Task: estimate the ML-r2SCAN+rVV10 result for trigonal Au2FTe6 (P-31m).
Answer: reflectance at 650 nm 75.1 %

Q: What does ML-r2SCAN+rVV10 give for cubic nickel titanium telluride (Ni3TiTe4) (P-43m)?
A: The reflectance at 650 nm is 35.2 %.